Neural-network predictions for real and hypothetical materials.

Formula, Symmetry, Case, Theory, Remark, E_vac − E_VBM [eV]
CaMn2O4, P21/m, "(001) surface, from the bulk band edges", ML-DFT-r2SCAN, -, 3.20
CeZnB5O10, P21/c, "(111) surface, from the bulk band edges", ML-r2SCAN+U, -, 5.54
Rb3U3Ge2O13, P-62c, "(0001)-oriented surface, from the bulk band edges", ML-DFT-HSE06, -, 4.39
NbRuSb, F-43m, "(110)-oriented surface, from the bulk band edges", ML-DFT-HSE06, -, 4.49
Bi2ZnO4, C2/m, "(100)-oriented surface, from the bulk band edges", ML-DFT-r2SCAN, -, 5.04
LiInP2, P-421m, "(201) surface, from the bulk band edges", ML-DFT-HSE06, -, 5.02
BaMg2As2, P-3m1, "(0001) surface, from the bulk band edges", ML-r2SCAN+rVV10, -, 4.00
Ni2CrPN4, I-4, "(110)-oriented surface, from the bulk band edges", ML-DFT-HSE06, -, 5.66
Al2(TeO4)3, R-3, "(10-14) surface, from the bulk band edges", ML-DFT-r2SCAN, -, 8.30
AlBO3, R-3c, "(10-14)-oriented surface, from the bulk band edges", ML-DFT-HSE06, -, 9.23
Dy2CuSO3, Cmce, "(111)-oriented surface, from the bulk band edges", ML-DFT-r2SCAN, 4f levels left out, 4.85
YAl3(BO3)4, R32, "(10-11)-oriented surface, from the bulk band edges", ML-DFT-HSE06, -, 8.72
Ba3GeP4, Pnma, "(001)-oriented surface, from the bulk band edges", ML-r2SCAN+rVV10, -, 2.74
RhB2O4, C2/c, "(110)-oriented surface, from the bulk band edges", ML-DFT-HSE06, -, 7.04
MgZn4InGaO8, R3m, "(0001)-oriented surface, from the bulk band edges", ML-DFT-r2SCAN, -, 5.82
MgBeTe2, I-42d, "(110)-oriented surface, from the bulk band edges", ML-DFT-HSE06, -, 5.94